## La3Lu5Bi2Te15 (P1)
ML-r2SCAN meta-GGA results
remark: without LO-TO splitting
highest phonon wavenumber at q = 0 (without LO–TO splitting): 161 1/cm